Machine-learning estimates for known or invented materials (not first-principles results)

When triclinic Si4B4O7N4H2 in P-1, #2 is calculated with ML-r²SCAN, the predicted E_gap is 5.15 eV.
When Li(110) on Nb2O5(111) (B-type pentoxide structure) is calculated with ML-r²SCAN+rVV10 with HSE06 band edges, the Schottky barrier to the conduction band is 0.24 eV.
We ran ML-r²SCAN with HSE06 band edges on InGaAs2(001) covered by Hf5Si3 (remark: this method failed a lab check) and found that its Schottky barrier to the conduction band is -0.05 eV.
We ran ML-r²SCAN+rVV10 with HSE06 band edges on ZrSiSe/monolayer PbI2 (remark: this method failed a lab check) and found that its Schottky barrier to the conduction band is 0.70 eV.
When Mg0.125Zn0.875O/Al0.0625Ga0.9375N on GaN(0001) is calculated with ML-HSE06+SOC (remark: this method failed a lab check), the valence-band offset (first layer minus the second layer) is 0.05 eV.
When Tl(0001)/monolayer MoTe2 is calculated with ML-r²SCAN+rVV10 with HSE06 band edges (remark: this method failed a lab check), the Schottky barrier to the conduction band is 0.35 eV.
When Hf3Ni on amorphous HfO2 is calculated with ML-r²SCAN (remark: a learned potential made the glass), the rigid work of separation is 3.79 J m⁻².
When amorphous Si53Ge25Cu14Ti8 oxide is calculated with ML-r²SCAN+rVV10 (remark: a learned potential made the glass), the energy of formation is -2.51 eV atom⁻¹.
We ran ML-r²SCAN+rVV10 on orthorhombic LaSe2S in Pmmm, #47 and found that its enthalpy of formation is -1.50 eV atom⁻¹.
When hexagonal Mg3SmMn3O3(AsO4)3 in P6_3/m, #176 is calculated with ML-r²SCAN+U, the hole eff. mass is 13.4 m₀.
When orthorhombic Hf5MnFeSeN6 in Pmmm, #47 is calculated with ML-r²SCAN+rVV10, the G is 118 GPa.
We ran ML-r²SCAN, quasi-harmonic to first order on orthorhombic PaCrIn2 in Cmcm, #63 and found that its r²SCAN orientation-averaged coefficient of linear thermal expansion at room temperature is 14.4 10⁻⁶/K.
We ran ML-r²SCAN on Ca2Ho3GaSn3Ir2 in P3m1 and found that its plasma energy ħω_p is 2.43 eV.
We ran ML-r²SCAN on Ba2SnO4 in I4/mmm and found that its electron band mass is 0.41 m₀.
When YCu5 on InGaAs2(110) is calculated with ML-r²SCAN, the interface energy is 0.16 J m⁻².
We ran ML-r²SCAN on monoclinic Hf9ZrTa3Si8 in P2_1/m, #11 and found that its bulk modulus K is 167 GPa.